Estimates for ideal, clean interfaces

## TmIn₃(110) on a Pd(111) substrate
ML-r2SCAN+rVV10 results
ideal work of separation (W_sep): 3.39 J m⁻²

## BP(110) on an In₄Te₃(010) substrate
ML-r2SCAN+rVV10 results
ideal work of separation (W_sep): 0.71 J m⁻²

## HgCdO₂(100) on a CaIr₂P₂(101̄0) substrate
ML-r2SCAN+rVV10 results
ideal work of separation (W_sep): 1.45 J m⁻²

## P63/mmc Er(0001) on Pnma Ca2Sn(001)
ML-r2SCAN+rVV10 results
remark: this method failed a lab check: work of separation
ideal work of separation (W_sep): 1.47 J m⁻²